formula  symmetry  system  functional  remark  result
W3MoC4  Fmm2  C migration by the interstitial mechanism, path: the easiest  ML-r²SCAN on a learned potential's paths  -  migration energy barrier 1.03 eV
non-crystalline Se44Ge23In33  -  -  ML-r²SCAN+rVV10  a learned potential made the glass  E 37.5 GPa
C14H13Cl2LaO4  P-1  -  ML-r²SCAN+rVV10  -  m_e* 10.3 mₑ
non-crystalline 70ZrO2–23CaO–7SiO2 (mol%)  -  -  ML-r²SCAN+rVV10  a learned potential made the glass  E 116 GPa
HfRh2Zn5  I4/mmm  -  ML-DFT (r2SCAN)  -  bulk modulus B_0 148 GPa
ZrIrRu2B  P4/mmm  interstitial ruthenium diffusion, path: the easiest  ML-r²SCAN on a learned potential's paths  -  migration energy barrier 1.17 eV
non-crystalline 55.2HfO2–25TiO2–15.6SiO2–4.2Y2O3 (mol%)  -  -  ML-r²SCAN+rVV10  a learned potential made the glass  E 126 GPa
β-AlGaO3/β-AlIn0.25Ga0.75O3 on β-Al1.5Ga0.5O3(−201)  -  -  an ML model of a dielectric-dependent hybrid + SOC  this method failed a lab check  valence band lineup (β-AlGaO3 measured from β-AlIn0.25Ga0.75O3) -0.24 eV
Pu3SI7 (2L)  -  -  ML-r²SCAN+rVV10  this method failed a lab check  work of adhesion 0.230 J/m2
non-crystalline 42.1SiO2–40.9ZnO–17P2O5 (mol%)  -  -  ML-DFT (r2SCAN)  a learned potential made the glass  ε(0) 6.02
non-crystalline Al0.65Si0.31Nb0.04O0.694N0.667  -  -  ML-r²SCAN with HSE06's shift  a learned potential made the glass; this method failed a lab check  estimated optical band gap E_g from the Tauc plot 4.02 eV
In2GaZrCl6  R3  -  ML-r²SCAN+rVV10  -  m_e* 4.5 mₑ
KSbO3/Ba0.5Pb0.5TiO3 on LaGaO3(001)  -  -  an ML model of a dielectric-dependent hybrid + SOC  this method failed a lab check  conduction band lineup (Ba0.5Pb0.5TiO3 measured from KSbO3) 2.31 eV
Th5As4Te  C2/m  (100) slab  ML-DFT (r2SCAN)  -  specific surface energy 0.77 J/m2
Dy2MgGeO6  P1  -  ML-PBE0  -  static dielectric constant κ 14.3
interface between Pt3Ir and a-HfO2, interfacial oxygen 4.5 nm⁻²  -  -  ML-DFT (r2SCAN)  a learned potential made the glass  unrelaxed work of separation 2.12 J/m2
non-crystalline As22Ge17Se40Te21  -  -  ML-hybrid DFT (HSE06)  a learned potential made the glass  estimated band gap excluding tail states 1.84 eV
AgSnBi  R-3m  -  ML-r²SCAN+rVV10  -  estimated E_g 0.00 eV
trigonal SrZn2P2 (0001)/anti-Ruddlesden-Popper Ca4P2O (001)  -  -  ML-r²SCAN+rVV10 with HSE06 band edges  -  valence band lineup (SrZn2P2 measured from Ca4P2O) 0.50 eV
YInGaSn  Pmmm  -  ML-DFT (r2SCAN)  -  bulk modulus B_0 64 GPa
CuTa3O8  P21/c  interstitial Ta  ML-r²SCAN with HSE06 band edges  further charges may be stable  donor level (+/0) above E_v 1.54 eV
CsBaP  P6_3/mmc  (11-23) slab  ML-r²SCAN+rVV10  -  ionization potential (IP) 1.86 eV
CuBe3Te4  I-42m  (102) slab  ML-RPBE  -  CH3 adsorption energy (RPBE) 0.60 eV
amorphous Hf0.9Si0.1O2 on GaN  -  -  ML-r²SCAN with hybrid band edges  a learned potential made the glass; this method failed a lab check  electron barrier height 2.10 eV
orthorhombic AgCu2PS4 (010)/tetragonal CdZnTe2 (100) [zincblende (110)]  -  -  ML-r²SCAN+rVV10 with HSE06 band edges  -  valence band lineup (AgCu2PS4 measured from CdZnTe2) -0.48 eV
LaNiTa4Ge2  R-3m  neutral germanium vacancy, under germanium-rich conditions  ML-DFT (r2SCAN)  -  energy of formation 3.63 eV
non-crystalline 48Ta2O5–31La2O3–21Nb2O5 (mol%)  -  -  ML-DFT (r2SCAN)  a learned potential made the glass  ε(0) 20.4
orthorhombic SrNbO3 (100)/fcc Cu (111) stack, fit 4  -  -  ML-r²SCAN+rVV10  this method failed a lab check  interfacial work of separation 1.85 J/m2
HfSiAs  Pnma  (121) slab  ML-DFT (r2SCAN)  -  Cl adsorption energy (r2SCAN) -2.10 eV
Ca4Sn3O10  I4/mmm  interstitial O, in the growth that favours it most  ML-r²SCAN with HSE06 band edges  further charges may be stable  formation energy for E_F in the middle of the band gap 1.55 eV
CrSi7  Fm-3m  -  ML-DFT (r2SCAN)  -  bulk modulus B_0 105 GPa
ordered Mg0.5Zn0.5GeO3  C2/c  -  ML-hybrid DFT (HSE06)  -  ε_∞ 3.26